ML-DD-RSH-CAM with spin-orbit coupling predicts that RbNaNb$_2$O$_6$ (rubidium sodium niobium oxide) in Amm2, No. 38 has a predicted band gap of 4.59 eV.
ML-r2SCAN gives Ca$_3$HfNb$_3$N$_8$ (calcium hafnium niobium nitride) in R$\bar{3}$m, No. 166 a shear modulus of 133 GPa.
ML-r2SCAN with HSE06 band edges gives TiC/Si(110), with In segregated at the interface (remark: this method failed a lab check) an electron barrier of 0.45 eV.
ML-r2SCAN and r2SCAN+rVV10 predicts that K2MgCdAsP in P21 has an electronic permittivity of 6.80.
ML-r2SCAN+U and HSE06 predicts that Cs$_2$CrF$_6$ (cesium chromium fluoride) in Fm$\bar{3}$m, No. 225 has a static dielectric constant of 5.13.
an ML model of the study of adsorption in HSE06 (starting from r2SCAN's structures) predicts that a (0001) slab of Ni$_2$BeCd$_3$P$_4$ (nickel beryllium cadmium phosphide) in P$\bar{3}$m1, No. 164 has an adsorption energy of CO by HSE06 of -0.23 eV.
ML-r2SCAN gives a neutral vanadium vacancy defect (Va$_{\mathrm{V}}$) in Hf$_3$VZn$_2$WN$_9$ in P$\bar{1}$, No. 2 (V-rich limit) a formation energy of 7.77 eV.
an ML model of the study of adsorption in HSE06+D4 (starting from r2SCAN's structures) predicts that a (001) slab of Ca$_2$CrN$_2$ (calcium chromium nitride) in C2/m, No. 12 has an adsorption energy of S by HSE06+D4 of -2.54 eV.
ML-r2SCAN and r2SCAN+rVV10 gives K3Ac2PuS6 in C2/m a static dielectric constant of 10.9.
ML-DD-RSH-CAM predicts that Mg at the In position (MgIn) in AgIn$_2$AsS$_2$ in I$\bar{4}$m2, No. 119 (remark: further charges may be stable) has a transition level above valence band (0/-1) of 0.12 eV.
ML-r2SCAN with HSE06 band edges predicts that MnSi on BAs(110) (remark: this method failed a lab check) has an electron barrier of 1.39 eV.
ML-r2SCAN predicts that TlZn2HBrF5 in P21/m has a hole mass of 1.97 m_e.